Estimated by a model fitted to DFT

diamond cubic Si, substitutional Mg neighboring a Fe interstitial
functional: ML-HSE06 hybrid DFT
binding energy of the complex for Fermi level at the conduction band minimum (energy released on pairing): 0.91 eV

m-HfO2, Be dopant on a Hf site neighboring a Li interstitial
functional: ML-predicted HSE06 hybrid DFT
binding energy of the complex for Fermi level in the middle of the gap (energy released on pairing): 1.81 eV

4H-SiC (P63mc), Ni on Si's site next to interstitial C
functional: ML-estimated HSE06 hybrid DFT
binding energy of the complex for Ni_Si′′ + C_i^× → (Ni_Si–C_i)′′ (energy released on pairing): 1.65 eV

alpha-quartz SiO2 (P3221), C interstitial neighboring a Cu interstitial
functional: ML-predicted HSE06 hybrid DFT
binding energy of the complex for C_i^• + Cu_i^• → (C_i–Cu_i)^•• (energy released on pairing): -0.74 eV

α-Al2O3, Re dopant on an Al site neighboring a H interstitial
functional: surrogate HSE06 hybrid DFT
binding energy of the complex for Re_Al^× + H_i^× → (Re_Al–H_i)^× (energy released on pairing): 2.08 eV

beta-Ga2O3, C dopant on an O site neighboring a Cr interstitial
functional: ML-HSE06 hybrid DFT
binding energy of the complex for C_O′ + Cr_i^• → (C_O–Cr_i)^× (energy released on pairing): 1.93 eV